Compound & Symmetry & Method & Remark & Result \\
\hline
a-Ge$_{12}$Sb$_{53}$Te$_{11}$Se$_{24}$ (at.%) & - & ML-r2SCAN meta-GGA & a learned potential made the glass & low-frequency dielectric constant 37 \\
trigonal BeZn$_{6}$CdSe$_{8}$ & P31m & ML-r2SCAN+rVV10 & - & predicted E$_{g}$ 1.8 eV \\
a-B$_{2}$O$_{3}$–GeO$_{2}$ (57.5 mol% B$_{2}$O$_{3}$, 42.5 mol% GeO$_{2}$) & - & ML-r2SCAN+rVV10 & a learned potential made the glass & dens. 2.4 g cm⁻³ \\
interface of ZnS$_{0.0625}$Se$_{0.9375}$ with In$_{0.75}$Ga$_{0.25}$As, strained to Al$_{0.375}$Ga$_{0.625}$P (001) & - & ML-HSE06 + spin-orbit coupling & this method failed a lab check & band offset VBM(ZnS$_{0.0625}$Se$_{0.9375}$) − VBM(In$_{0.75}$Ga$_{0.25}$As) -1.2 eV \\